# Properties predicted by machine learning (not calculations)

Q: What does ML-r²SCAN+rVV10, quasi-harmonic to first order give for Y<sub>2</sub>SiI<sub>2</sub> (R-3m)?
A: The average linear CTE at 300 K (r2SCAN) is 14.3 ×10⁻⁶ K⁻¹.

Q: What does ML-r2SCAN meta-GGA give for the (-111) surface of Si16BC14N (P1) (from the bulk band edges)?
A: The ionization potential is 5.52 eV.